Predictions of a model fitted to DFT for materials that may not exist (not calculations).

Within ML-r²SCAN+U and HSE06, CaCuMn2O6 (C2/m, No. 12) is found to have an electronic permittivity of 4.81. amorphous Si34.1W3.4O31.3N31.3 was studied in ML-r²SCAN+rVV10 (remark: a learned potential made the glass), where its formation energy equals -1.85 eV/atom. molybdenum-tantalum-cobalt glass (56 at.% Mo, 27 at.% Ta and 17 at.% Co) was studied in ML-r²SCAN (remark: a learned potential made the glass; the modulus is about 15% above a fully relaxed glass's), where its Young's modulus equals 158 GPa. Pb2SeI2 (R-3m, No. 166) was studied in ML-r²SCAN+rVV10, where its shear modulus equals 10.6 GPa. YBO3 (P21/c) was studied in ML-r²SCAN, quasi-harmonic to first order, where its mean linear thermal expansion at 300 K by r2SCAN equals 6.9 10⁻⁶/K. Within ML-r²SCAN, ScCu2Zn (P63/mmc, No. 194) is found to have an estimated band gap of 0.00 eV. A neutral In vacancy in SrAcIn2 (Fm-3m) (In-rich) was studied in ML-r²SCAN, where its formation energy equals 1.15 eV. Within ML-r²SCAN+rVV10, amorphous indium-tellurium-selenium (17 at.% In, 77 at.% Te and 6 at.% Se) (remark: a learned potential made the glass) is found to have a Young's modulus of 21.6 GPa. The (210) surface of BiCrS (P213) (from the bulk band edges) was studied in ML-r²SCAN, where its ionization potential equals 4.83 eV. LaTi5Sr2 (Immm, No. 71) was studied in ML-r²SCAN, where its plasma frequency equals 1.95 eV. P-3m1 Ag2F(10-10) on P42/mnm SnO2(100), fit 3 was studied in ML-r²SCAN+rVV10 with HSE06 band edges (remark: this method failed a lab check), where its electron barrier equals -0.15 eV. The Na–Mo antisite pair in Na4MoO5 (P21/c, No. 14) (charge: 0) was studied in ML-r²SCAN+U, where its energy to exchange two nearby atoms equals 3.27 eV.